Surrogate-model predictions

crystal  method  ideal work of separation [J/m2]
R-3m RbDyO2(0001) on Fm-3m MgO(100)  estimated r2SCAN+rVV10  0.2
cubic CrN (100) on top of cubic CdTe (100)  estimated r2SCAN+rVV10  0.66